Estimated by a model fitted to DFT

crystal  space group  case  theory  binding energy in the neutral charge state [eV]
HfZrO4  Pc  Cu at an interstitial site directly beside K at a site normally held by Zr, an ordered alloy  ML-estimated HSE06  5.52